Machine-learning estimates, not calculations

ML-r²SCAN+rVV10 gives R-3m RbTmO2(0001) on Pnnm FeAs2(001) a work of separation of 0.4 J/m².

ML-r²SCAN+rVV10 gives a cubic LaCd(100)/TaN(11-20) [P-62m] stack a work of separation of 3.1 J/m².

ML-r²SCAN+rVV10 gives an orthorhombic LaRh(001)/perovskite CaSnO₃(001) stack (remark: this method failed a lab check: work of separation) a work of separation of 2.3 J/m².

ML-r²SCAN+rVV10 predicts that P21212 Pd7Se4(110) on Pna21 ZnGeN2(100) (remark: this method failed a lab check: work of separation) has a work of separation of 1.7 J/m².

ML-r²SCAN+rVV10 predicts that a monoclinic LaNbO₄(22-1)/wurtz-stannite Cu₂CdSiSe₄(010) stack has a work of separation of 0.7 J/m².

ML-r²SCAN+rVV10 predicts that an orthorhombic CuTe(001)/orthorhombic YAlO₃(100) stack (remark: this method failed a lab check: work of separation) has a work of separation of 0.4 J/m².

ML-r²SCAN+rVV10 predicts that a tetragonal PdHg(111)/trigonal SrMg₂As₂(0001) stack (remark: this method failed a lab check: work of separation) has a work of separation of 1.6 J/m².

ML-r²SCAN+rVV10 predicts that a rock-salt NdS(100)/hexagonal Zr₅Ge₃(10-10) stack has a work of separation of 2 J/m².

ML-r²SCAN+rVV10 gives Fd-3m LaRu2(111) on Fm-3m Li2Te(111) (remark: this method failed a lab check: work of separation) a work of separation of 1.2 J/m².

ML-r²SCAN+rVV10 predicts that a monoclinic Pt₃Si(10-1)/orthorhombic YGe(001) stack has a work of separation of 3.2 J/m².

ML-r²SCAN+rVV10 predicts that I-42m Cu2HgSiTe4(001) on Pm-3m BaSnO3(100) has a work of separation of 0.9 J/m².

ML-r²SCAN+rVV10 predicts that K(110) bonded to LaAlO₃(10−10) (remark: this method failed a lab check: a work of adhesion's change between two substrates) has a work of separation of 0.5 J/m².

ML-r²SCAN+rVV10 gives CuAu(101) bonded to LaOBr(001) (remark: this method failed a lab check: a work of adhesion's change between two substrates) a work of separation of 0.4 J/m².

ML-r²SCAN+rVV10 gives an orthorhombic V₃B₄(001)/cubic Fe(111) stack a work of separation of 4.9 J/m².

ML-r²SCAN+rVV10 gives a fcc Pt(111)/spinel ZnAl₂S₄(100) stack (remark: this method failed a lab check: work of separation) a work of separation of 1.9 J/m².

ML-r²SCAN+rVV10 predicts that a ZrSi2-type HfGe₂(010)/β-FeSi₂(110) stack (remark: this method failed a lab check: work of separation) has a work of separation of 2.8 J/m².

ML-r²SCAN+rVV10 predicts that Fd-3m ScNi2(111) on Im-3m K(111) has a work of separation of 1.1 J/m².

ML-r²SCAN+rVV10 predicts that a cubic RuAl(100)/tetragonal SnO₂(101) stack (remark: this method failed a lab check: work of separation) has a work of separation of 3.2 J/m².

ML-r²SCAN+rVV10 predicts that a cubic ZnSe(110)/tetragonal Cu₂CdGeSe₄(103) stack has a work of separation of 0.4 J/m².

ML-r²SCAN+rVV10 predicts that P-6m2 WC(11-20) on R-3m B(10-11) (remark: this method failed a lab check: work of separation) has a work of separation of 4.1 J/m².

ML-r²SCAN+rVV10 gives a cubic TaC(100)/hexagonal PbI₂(0001) [4H polytype] stack (remark: this method failed a lab check: work of separation) a work of separation of 0.4 J/m².

ML-r²SCAN+rVV10 predicts that Ru(0001) bonded to Ca-terminated CaSnO₃(010) (remark: this method failed a lab check: a work of adhesion's change between two substrates) has a work of separation of 1.2 J/m².

ML-r²SCAN+rVV10 gives P41212 Ti5Si4(100) on Pnma SrY2O4(100) (remark: this method failed a lab check: work of separation) a work of separation of 2 J/m².

ML-r²SCAN+rVV10 predicts that Li(110) on Pb-ended PbTiO3(100) (tetragonal perovskite structure) (remark: this method failed a lab check: a work of adhesion's change between two substrates) has a work of separation of 1 J/m².

ML-r²SCAN+rVV10 gives a rhombohedral RbSmS₂(0001)/rhombohedral RbTbSe₂(11-20) stack a work of separation of 0.4 J/m².

ML-r²SCAN+rVV10 predicts that an ε-GaSe(0001)/monoclinic HfS₃(001) stack has a work of separation of 0.2 J/m².

ML-r²SCAN+rVV10 gives a cubic Ir(100)/cubic CsBr(100) stack (remark: this method failed a lab check: work of separation) a work of separation of 0.7 J/m².

ML-r²SCAN+rVV10 gives P213 FeSi(100) on Pm-3m Na3OCl(100) a work of separation of 1.9 J/m².

ML-r²SCAN+rVV10 predicts that an anti-ThCr2Si2-type Gd₂BiO₂(001)/tetragonal ZrS(001) stack has a work of separation of 1.7 J/m².

ML-r²SCAN+rVV10 gives a tetragonal TiAl₃(001)/hexagonal Co(10-10) stack a work of separation of 4.2 J/m².

ML-r²SCAN+rVV10 gives CoAl(110) bonded to MoO₂(−101) (remark: this method has passed no lab check, and failed one on pairs that react) a work of separation of 2.1 J/m².

ML-r²SCAN+rVV10 gives a tetragonal Cu₂HgGeS₄(110)/half-Heusler ZrCoBi(110) stack a work of separation of 1.9 J/m².